crystal  symmetry  method  refractive index n (λ → ∞)
LiIO2F2  Cmcm, #63  ML-r2SCAN shifted to the HSE06 gap  1.76
SrSnS2  Cc, #9  ML-r2SCAN shifted to the HSE06 gap  2.87
Cs7K3AuI8F  P2/m, #10  ML-r2SCAN+rVV10 shifted to the HSE06 gap  1.75
NbMoO5  P1, #1  ML-r2SCAN shifted to the HSE06 gap  2.51
Te3H19C15S3  Pmm2, #25  ML-r2SCAN+rVV10 shifted to the HSE06 gap  2.32
RbSbB2O6  Cc, #9  ML-r2SCAN shifted to the HSE06 gap  1.66
Na2TlRhF8  Pmmm  ML-r2SCAN shifted to the HSE06 gap  1.64
Ga2SnCl8  C2/c, #15  ML-r2SCAN+rVV10 shifted to the HSE06 gap  1.85
Cs10O3Br4  I4/mmm, #139  ML-r2SCAN+rVV10 shifted to the HSE06 gap  1.72
CaV3O8  Fm-3m, #225  ML-r2SCAN shifted to the HSE06 gap  2.15
Sr3AlSbO7  I4mm  ML-r2SCAN+U shifted to the HSE06 gap  1.86
B12H13ClO  Cc, #9  ML-r2SCAN+rVV10 shifted to the HSE06 gap  1.76
NaYCuWO6  I4, #79  ML-r2SCAN shifted to the HSE06 gap  2.04
FePtO3  Pnma, #62  ML-r2SCAN shifted to the HSE06 gap  3.01
RbCsMnF6  F-43m  ML-r2SCAN+U shifted to the HSE06 gap  1.514
In11Sb3O24  P1, #1  ML-r2SCAN shifted to the HSE06 gap  1.99
HgCd3Se4  Pmn2_1, #31  ML-r2SCAN+rVV10 shifted to the HSE06 gap  2.63
BeHPO4·H2O  P1, #1  ML-r2SCAN+rVV10 shifted to the HSE06 gap  1.526
Mg4Cr2S7  Cm, #8  ML-r2SCAN+rVV10 shifted to the HSE06 gap  2.46
Rb2Li8Mn4GaBO22  P-1  ML-r2SCAN shifted to the HSE06 gap  2.00
C6H3KV2O4  Cc, #9  ML-r2SCAN+rVV10 shifted to the HSE06 gap  2.06
KNa2GdI6  C2, #5  ML-r2SCAN+rVV10 shifted to the HSE06 gap  1.80
Fr2CrF5  P4/mmm, #123  ML-r2SCAN+U shifted to the HSE06 gap  1.503
C24H22Cl2N4O6  P-1  ML-r2SCAN+rVV10 shifted to the HSE06 gap  1.83